Within ML-PBEsol, Zr$_{7}$Al$_{8}$ReO$_{11}$ (zirconium aluminum rhenium oxide) in I4/m, no. 87 is found to have a shear modulus of 99 GPa.

A H interstitial in CdInPS in R3m, no. 160 (in the growth regime where the defect forms most readily) was studied in ML-r2SCAN+rVV10 with HSE06 band edges (remark: further charges may be stable), where its formation energy with Fermi level in mid gap equals 1.2 eV.

Within ML-r2SCAN+rVV10, Imma Zn2SnO4(001) [spinel (100)] on P63/m AcCl3(10-10) (remark: this method failed a lab check) is found to have a work of separation of 0.7 J/m².

Li$_{4}$CuZnSi$_{2}$ (lithium copper zinc silicide) in P$\bar{4}$m2, no. 115 was studied in ML-r²SCAN, where its formation energy equals -0.3 eV/atom.

Tl2SrW2O8 in R-3m was studied in ML-r²SCAN, where its electron effective mass equals 1.8 m_e.

Within ML-HSE06, Mg15Be4Ga2S22 in C2/m is found to have an electronic permittivity of 4.9.

amorphous Al$_{0.6}$In$_{0.4}$O$_{1.5}$ on GaSb was studied in ML-r2SCAN with hybrid band edges (remark: a learned potential made the glass; this method failed a lab check), where its electron barrier equals 0.3 eV.

Within an ML model of the study of a defect (r2SCAN, against HSE06's band edges), a H interstitial in Cd$_{2}$Ge$_{2}$SbP$_{3}$ in C2, no. 5 (remark: further charges may be stable) is found to have a defect's formation energy in mid-gap, under the growth that favours it of 1.3 eV.